compound	space group	functional	estimated E_gap [eV]
tetragonal Be2LiBS4	I-4	ML-HSE06 hybrid DFT	3.64
triclinic Sn3InGa3O12	P-1	ML-HSEsol	3.23